LiNiB8C3 in P3m1 was studied in ML-DFT (r2SCAN), where its estimated VBM–CBM gap equals 0.0 eV.

Within ML-DFT (r2SCAN), monoclinic SnFeAs in C2/m is found to have an estimated VBM–CBM gap of 0.0 eV.

crystalline W3Tc on amorphous Al2O3 was studied in ML-DFT (r2SCAN) (remark: a learned potential made the glass), where its work of adhesion Wad for rigid separation equals 2.3 J/m2.

BL SbPd₂Te₂ was studied in ML-r²SCAN+rVV10 (remark: this method failed a lab check), where its interfacial work of separation equals 0.58 J/m2.